Q: What does ML-r2SCAN give for MgIr3 in Pnma?
A: The imaginary part of the dielectric function at 633 nm is 37.3.